crystal & symmetry & case & theory & remark & VBM depth below vacuum [eV] \\
\hline
(100)-oriented KAs3O8 surface & Cmcm, no. 63 & from the bulk band edges & ML-r2SCAN & - & 7.91 \\
(010)-oriented Hf2SnO5 surface & Pmmn, no. 59 & from the bulk band edges & ML-HSE06 & - & 5.37 \\
La4Al6In4O21 & Aem2 & (211) surface, from the bulk band edges & ML-HSE06 & - & 7.27 \\
(100)-oriented MnOF surface & P4_12_12, no. 92 & from the bulk band edges & ML-r2SCAN+U & - & 7.12 \\
Np(Al2Se6)2 & I41/a & (100) surface, from the bulk band edges & ML-r2SCAN & - & 6.15 \\
LaFeO3 (lanthanum ferrite) & Pnma, no. 62 & (100) facet, from the bulk band edges & ML-HSE06 & - & 6.52 \\
(102)-oriented AlBi2O4Cl surface & P4/mmm, no. 123 & from the bulk band edges & ML-HSE06 & - & 6.84 \\
(10-14)-oriented LiScSe2 surface & R-3m, no. 166 & from the bulk band edges & ML-HSE06 & - & 5.58 \\
(102)-oriented Mg2CdZnSe4 surface & I-42m, no. 121 & from the bulk band edges & ML-HSE06 & - & 6.61 \\
(0001)-oriented AcMgIO6 surface & P312, no. 149 & from the bulk band edges & ML-r2SCAN & - & 4.92 \\
(001)-oriented SrSn4S5 surface & Immm, no. 71 & from the bulk band edges & ML-r2SCAN+rVV10 & - & 3.98 \\
(100)-oriented Ga2Ge2S7 surface & Imm2, no. 44 & from the bulk band edges & ML-r2SCAN & - & 6.36 \\
(100)-oriented Ca2NiWO6 surface & P2_1/c, no. 14 & from the bulk band edges & ML-r2SCAN & - & 6.54 \\
CaGe(PO4)2 & C2 & (20-1) surface, from the bulk band edges & ML-r2SCAN & - & 8.68 \\
(110)-oriented Sr3Zn2O5 surface & C2, no. 5 & from the bulk band edges & ML-HSE06 & - & 4.94 \\
Na2CaCl4 & Pbam & (111) surface, from the bulk band edges & ML-HSE06 & - & 7.91 \\
(0001)-oriented Ra2AlSbP16 surface & P6_3mc, no. 186 & from the bulk band edges & ML-HSE06 & - & 4.65 \\
In4GeO8 & C2/m & (31-1) surface, from the bulk band edges & ML-HSE06 & - & 7.81 \\
H29C17N5O6 & P-1 & (-121) surface, from the bulk band edges & ML-r2SCAN+rVV10 & - & 5.55 \\
Mg2V2O7 (magnesium pyrovanadate) & P2_1/c, no. 14 & (001) facet, from the bulk band edges & ML-HSE06 & - & 9.19 \\
(100)-oriented C11H10O5 surface & P2_1, no. 4 & from the bulk band edges & ML-HSE06 & - & 6.25 \\
(20-25)-oriented CaMgBi4O12 surface & R3m, no. 160 & from the bulk band edges & ML-HSE06 & - & 8.07 \\
(100)-oriented Ca4GaNbO8 surface & P2_1/c, no. 14 & from the bulk band edges & ML-HSE06 & - & 5.97 \\
Bi2S3 (bismuth(III) sulfide) & R-3m, no. 166 & (0001) facet, from the bulk band edges & ML-HSE06 & - & 6.49 \\
(10-10)-oriented Nd3AgSnS7 surface & P6_3, no. 173 & from the bulk band edges & ML-r2SCAN & 4f levels left out & 5.74 \\
(10-10)-oriented La3MgAlSe7 surface & P6_3, no. 173 & from the bulk band edges & ML-HSE06 & - & 5.75 \\
(100)-oriented Ba2VS3F2 surface & Pnma, no. 62 & from the bulk band edges & ML-r2SCAN & - & 4.45 \\
(110)-oriented CaGaLa3O7 surface & Cmme, no. 67 & from the bulk band edges & ML-HSE06 & - & 5.27 \\
SrS3 & P21/m & (100) surface, from the bulk band edges & ML-HSE06 & - & 5.51 \\
(001)-oriented ordered inverse spinel magnesium orthotitanate surface & - & from the bulk band edges & ML-r2SCAN & - & 6.58 \\
SrFe3O(AsO4)3 & P21/m & (10-1) surface, from the bulk band edges & ML-r2SCAN+U & - & 7.27 \\
(01-12)-oriented Na3Cu3As2 surface & R-3m, no. 166 & from the bulk band edges & ML-r2SCAN & - & 3.03 \\